Estimated by a model fitted to DFT

* TaAs(001)/TiGe$_{2}$(010): ML-estimated r²SCAN+rVV10 work of separation 3.35 J/m²
* PtGe$_{2}$(110)/VNi$_{3}$(112): ML-estimated r²SCAN+rVV10 work of separation 3.08 J/m²
* NaF(100)/ZnIn$_{2}$Te$_{4}$(100): ML-estimated r²SCAN+rVV10 work of separation 0.16 J/m²
* Ni$_{2}$Si(001)/Ta$_{3}$N$_{5}$(001): ML-estimated r²SCAN+rVV10 (remark: this method failed a lab check: work of separation) work of separation 2.57 J/m²
* Pm-3m YbIn(111) on P63/mmc MoTe2(0001): ML-estimated r²SCAN+rVV10 (remark: this method failed a lab check: work of separation) work of separation 0.77 J/m²
* NbAu$_{2}$(11-20)/Ca$_{3}$Ti$_{2}$O$_{7}$(100): ML-estimated r²SCAN+rVV10 (remark: this method failed a lab check: work of separation) work of separation 1.54 J/m²
* Ta$_{2}$C(0001)/KBr(100): ML-estimated r²SCAN+rVV10 (remark: this method failed a lab check: work of separation) work of separation 0.4 J/m²
* P-3m1 Ta2C(0001) on P6/mmm BaAg5(11-21): ML-estimated r²SCAN+rVV10 work of separation 2.66 J/m²
* PtCoO$_{2}$(0001)/KZnF$_{3}$(100): ML-estimated r²SCAN+rVV10 (remark: this method failed a lab check: work of separation) work of separation 1.91 J/m²
* WSi$_{2}$(101)/Ga(111): ML-estimated r²SCAN+rVV10 work of separation 2.28 J/m²
* R-3m CuAlO2(01-12) on Fm-3m GeTe(110): ML-estimated r²SCAN+rVV10 work of separation 0.62 J/m²
* Fm-3m ErSb(100) on Fm-3m TaN(100): ML-estimated r²SCAN+rVV10 work of separation 1.63 J/m²